Properties predicted by machine learning for materials that may not exist:

compound	symmetry	case	theory	result
AgIrP	#131	(001) surface	ML-RPBE	E_ads(S) from RPBE -0.43 eV
Mg3Rh2Cu2PbGe4	#6	(100) surface	ML-r2SCAN	ΔE_CO* (r2SCAN) -1.27 eV
CsRb3Au4	#8	(11-1) surface	an ML model of the study of adsorption in HSE06 (starting from r2SCAN's structures)	O adsorption energy (HSE06) 1.24 eV
Na2Co3Sb2Pt3	Cmcm	(110) surface	ML-RPBE	E_ads(H) from RPBE -0.36 eV
CoIr5	#65	(131) surface	an ML model of the study of adsorption in HSE06+D4 (starting from r2SCAN+rVV10's structures)	energy of adsorption of hydrogen from D4-corrected HSE06 -0.71 eV
TaNi4Hf2	P42/mnm	(310) surface	ML-r2SCAN	ΔE_OOH* (r2SCAN) 1.50 eV
LaPtSn3	I4mm	(112) surface	an ML model of the study of adsorption in HSE06 (starting from r2SCAN+rVV10's structures)	energy of adsorption of CO from the Heyd–Scuseria–Ernzerhof (HSE06) functional -0.93 eV
Ca2Mn6Zn2Ni9	#10	(013) surface	an ML model of the study of adsorption in HSE06 (starting from r2SCAN's structures)	O adsorption energy (HSE06) -1.31 eV